Estimates for ideal, clean interfaces

## rock-salt InTe(100) on top of cubic La(111)
estimated r2SCAN+rVV10 results
work of separation: 2.08 J/m²

## α-MoB-structured WB(112)/Sr(111) interface
estimated r2SCAN+rVV10 results
remark: this method has passed no lab check, and failed one on pairs that react
work of separation: 2.17 J/m²

## tetragonal Sn(101) on top of trigonal Nd$_{2}$O$_{2}$S(0001)
estimated r2SCAN+rVV10 results
remark: this method failed a lab check: work of separation
work of separation: 0.61 J/m²

## Heusler Co$_{2}$MnSn(100) on top of cubic HoTl(100)
estimated r2SCAN+rVV10 results
work of separation: 3.77 J/m²